Estimates, from a fitted model

# ML-estimated isotropic shear modulus [GPa]; ML-estimated formation enthalpy [eV atom⁻¹]
CeTi2O 51, -1.63
NbPd2 83, -0.37
Co2.87Ni0.13O4 74, -1.34
Ba2Sm2S5 28.7, -2.37
Na0.95K0.05NbAs2O8 28.3, -1.95
I2O7 [C2/c, no. 15] 23.1, -0.15
Cr5N3 [I4/mcm, no. 140] 152, -0.51
Cu3Mo2SeO11 30.8, -1.38